# Approximate values from a learned model

[ML-RPBE] Co13B2 (101) surface [#2]: work function = 4.45 eV
[ML-r2SCAN+rVV10] P63/mmc Zn(0001) on Fm-3m BaTe(100) (remark: this method failed a lab check): work of separation W_sep = 0.56 J/m^2